Rough figures, taken from calculations and perturbed at random

approximate HSE06 predicts that F on the O sublattice next to substitutional Mg on the Si site in α-quartz SiO2 (remark: the host may rearrange around F_O(0); the host may rearrange around Mg_Si(0)) has a binding energy (positive if they attract) (between neutral defects) of 6.77 eV.

approximate HSE06 predicts that a N_As substitution paired with S on the As site in zinc-blende GaAs has a neutral-state association energy of -0.01 eV.

approximate HSE06 gives Cl replacing an O atom paired with substitutional Sr on the Zr sublattice in monoclinic ZrO2 a pair binding energy for a Fermi level at the conduction band's bottom of 0.73 eV.

approximate HSE06 gives C substituting for Al next to Zr on the Al site in α-Al2O3 (remark: C_Al–Zr_Al(0) has rearranged away from the named sites) a binding energy of the neutral pair of 2.91 eV.

approximate HSE06 gives Ca on Hf's site next to Ti on Hf's site in monoclinic HfO2 in P21/c (remark: the host may rearrange around Ca_Hf–Ti_Hf(+1); the host may rearrange around Ca_Hf(0)) a binding energy of the +1 complex of 0.49 eV.

approximate HSE06 predicts that a Zn atom occupying a Ga site next to a Be_i interstitial in wurtzite GaN in P63mc has an energy lowering upon pairing, Zn_Ga(-1) + Be_i(+2) → Zn_Ga–Be_i(+1) of 1.26 eV.

approximate HSE06 gives Mg on Si's site next to interstitial O in 4H-SiC in P63mc an energy gain upon Mg_Si(0) + O_i(0) → Mg_Si–O_i(0) of 1.73 eV.

approximate HSE06 gives the O interstitial with Zr on the Ga sublattice as its nearest neighbour in beta-Ga2O3 a fixed-charge binding energy (q = +2) of -0.33 eV.

approximate HSE06 predicts that a nearest-neighbor pair of a vacant O site and F at an O site in quartz-type GeO2 (remark: F_O–v_O(+3) may not be converged) has a fixed-charge binding energy (q = +3) of -0.35 eV.

approximate HSE06 predicts that a nearest-neighbor pair of an extra, interstitial H atom and Sr in place of one Hf atom in HfZrO4 in Pc (an ordered alloy) (remark: the host may rearrange around Sr_Hf–H_i(+2); the host may rearrange around Sr_Hf(+1)) has a binding energy (positive if they attract) (Sr_Hf(+1) + H_i(+1) → Sr_Hf–H_i(+2)) of 0.33 eV.

approximate HSE06 gives a Se_Si substitution next to Sn at a Si site in Si-I a binding energy (positive if they attract) (Fermi level at mid-gap) of 0.7 eV.